Approximate values: calculated results with some random noise added.

Density functional theory with approximate HSE puts the 3D migration barrier for palladium hopping between interstitial positions in zinc-blende boron nitride (F-43m, q=+2, unpaired electrons: 2) (remark: If the spin changes on the way, to 0 unpaired electrons, the barrier in r2SCAN could be as low as 2.29 eV; In HSE06 the form with 0 unpaired electrons is 0.10 eV lower, and its own barrier is 2.36 eV) at 1.82 eV.
Using approximate HSE, we find that the 3D migration barrier for zinc-vacancy-assisted migration of zinc-site calcium in zinc-blende ZnTe (F-43m, q=-2) is about 1.6 eV.
The approximate HSE data give the 3D migration barrier for Se migration by the vacancy mechanism in ZnS (F-43m, zinc-blende, on S's site, paired with a vacancy of S, charge 0) (remark: The r2SCAN search in 64 sites also met a path whose top is at only about 2.9 eV; The lowest form's or the saddle's largest moves, in the smaller cell and then in HSE06, add up to over 0.8 Å, so HSE06's value is less sure) as 3.27 eV.
Note on copper hopping between interstitial positions in tetragonal tin(II) oxide (P4/nmm, q=+1): barrier to migration along the (0 0 1) plane with approximate r²SCAN is 0.9 eV.
The value we adopt for the approximate r²SCAN barrier to migration along the (0 0 1) plane of gallium hopping between interstitial positions in wurtzite beryllium monoxide (P6_3mc, q=+1) is 1.30 eV.
This section concerns Ge migration by the interstitial mechanism in HfZrO4 (Pc, ordered ferroelectric, charge +4), whose barrier to migration in the [1 0 0] direction in approximate r²SCAN is about 2.38 eV.
Entry for germanium hopping between interstitial positions in fluorite-type calcium difluoride (Fm-3m, q=0): approximate r²SCAN 3D migration barrier = 0.5 eV.
For a system consisting of cobalt hopping between interstitial positions in 3C-carborundum (F-43m, q=0, unpaired electrons: 1), the approximate HSE 3D migration barrier is about 2.44 eV.
The approximate HSE barrier to migration in the [0 1 0] direction for tungsten hopping between interstitial positions in β-gallium sesquioxide (C2/m, q=+6) (remark: r2SCAN's barrier changed by +0.30 eV from the smaller supercell to the larger, so it may not be converged in the cell's size; The r2SCAN search in 90 sites also met a path whose top is at only about 1.7 eV) is 2.50 eV.
For tantalum hopping between interstitial positions in orthorhombic yttrium(III) fluoride (Pnma, q=+2, unpaired electrons: 1), the barrier to migration in the [0 1 0] direction expected from approximate r²SCAN is about 1.49 eV.
In this work, the barrier to migration along the (0 0 1) plane for arsenic hopping between interstitial positions in bulk 2H-tungsten(IV) sulfide (P6_3/mmc, q=-1) (remark: In r2SCAN a form with the displaced host atom further from the guest, or the host further rearranged, lies up to 0.3 eV below the lowest compact form) at the approximate HSE level is 1.42 eV.
The entry for iron hopping between interstitial positions in diamond-cubic carbon (Fd-3m, q=+1, unpaired electrons: 1) records the approximate r²SCAN 3D migration barrier as about 1.58 eV.
For the barrier to migration in the [0 0 1] direction for bromine hopping between interstitial positions in α-quartz germanium(IV) oxide (P3_121, q=+1), the approximate r²SCAN value is about 1.0 eV.
The 3D migration barrier obtained with approximate HSE for bromine hopping between interstitial positions in wurtzite gallium mononitride (P6_3mc, q=-1) is 1.63 eV.
The barrier to migration along the (0 0 1) plane obtained with approximate r²SCAN for chromium hopping between interstitial positions in rhombohedral yttrium oxide fluoride (R-3m, q=+3, unpaired electrons: 3) (remark: r2SCAN's barrier changed by +0.56 eV from the smaller supercell to the larger, so it may not be converged in the cell's size; In r2SCAN the search met a form with two or more host atoms on other elements' sites, 2.6 eV under the path's top) is 3.10 eV.
